{"compound": "Ti5CoSb3", "space_group": "P6_3/mcm", "method": "ML-r²SCAN", "Young's modulus (Y) [GPa]": 174}
{"compound": "copper(111)/magnesium iodide (0001) stack", "method": "ML-r2SCAN+rVV10", "interface dipole potential step ΔV [eV]": 1.2}
{"compound": "BiPbO2F", "space_group": "P2_1/m", "method": "ML-r2SCAN shifted to the HSE06 gap with spin–orbit coupling", "optical absorption coefficient for vertical transitions at a wavelength of 589 nm [per μm]": 0}
{"compound": "La4SnSbS2", "space_group": "P2/m", "method": "ML-r2SCAN+rVV10", "formation enthalpy with spin-orbit coupling [eV atom⁻¹]": -1.8}
{"compound": "Mn2Pd4InSn", "space_group": "R-3m", "method": "ML-r²SCAN", "bulk modulus [GPa]": 139}
{"compound": "LaMg11ZnN9", "space_group": "P-1", "method": "ML-r²SCAN", "cohesive energy Ec including the spin-orbit interaction [eV atom⁻¹]": 3.9}
{"compound": "Ca4MgAg5", "space_group": "P4/mmm", "method": "ML-r²SCAN", "remark": "probably metallic, and in good metals electrons carry most of the heat", "minimum lattice thermal conductivity κ_min [W/m-K]": 0.49}
{"compound": "LuMoN3", "space_group": "C2/c", "system": "Tc on Lu's site", "method": "ML-r2SCAN, against HSE06's band edges", "min(ET − EV, EC − ET) for the deepest defect level [eV]": 1.3}
{"compound": "Sc3Te2Se", "space_group": "C2/m", "method": "ML-r²SCAN", "ħω_p (intraband, unscreened) [eV]": 2.4}
{"compound": "a-ZrCoB (atomic ratio Zr:Co:B = 23:18:59)", "method": "ML-r²SCAN", "remark": "a learned potential made the glass", "bond length (mean) [angstrom]": 2.40}
{"compound": "Ba2RhNpS6", "space_group": "C2/m", "method": "ML-r2SCAN shifted to the HSE06 gap", "energy at which direct absorption first reaches 10 per micrometre [eV]": 1.5}
{"compound": "Ca4MnFe6O14", "space_group": "I-42d", "method": "ML-r2SCAN+U and HSE06", "largest ωLO among the polar modes [cm-1]": 709}
{"compound": "Fm-3m TiC(100) on I4/mmm Sr3Ti2O7(001)", "method": "ML-r2SCAN+rVV10 with HSE06 band edges", "remark": "this method failed a lab check", "p-type Schottky barrier [eV]": 2.7}
{"compound": "Ta4GaSiC2", "space_group": "P-6m2", "method": "ML-r²SCAN", "energy of the lowest plasmon mode [eV]": 22}
{"compound": "YFe2AsSi", "space_group": "I4mm", "method": "ML-r²SCAN", "C33 [GPa]": 177}
{"compound": "langasite-type BNGS", "method": "ML-HSE", "electronic polarisability [Å³ per formula unit]": 33}
{"compound": "Ba2Au4Ga3C", "space_group": "P-4m2", "method": "ML-r²SCAN", "energy of the lowest plasmon mode [eV]": 11}
{"compound": "CuMnAsS4", "space_group": "Imma", "method": "ML-r2SCAN+U", "largest local moment [Bohr magnetons]": 3.5}
{"compound": "LaMgTa2Ti2Rh3", "space_group": "Pmma", "method": "ML-r²SCAN", "mean ε2 over 800–2500 nm (interband only, no Drude term)": 42}
{"compound": "La4PdAgSn2", "space_group": "R-3m", "method": "ML-r²SCAN", "reflectivity for light of wavelength 450 nm [%]": 49}
{"compound": "V8N(110)/copper dialuminide (110) stack, lattice match 3", "method": "ML-r2SCAN+rVV10", "minimum atom–atom distance between film and substrate [angstrom]": 2.5}
{"compound": "Mg14Ag2Sb4OsO7", "space_group": "I-42m", "method": "ML-r2SCAN+rVV10", "largest on-site spin moment (sphere-integrated) [Bohr magnetons]": 0.5}
{"compound": "Ba6Sr3ScF21", "space_group": "Immm", "method": "ML-r²SCAN", "me* along c [mₑ]": 7}
{"compound": "SrMn2Fe4P4", "space_group": "P-31m", "method": "ML-r²SCAN", "first moment of the normalized phonon density of states [cm-1]": 226}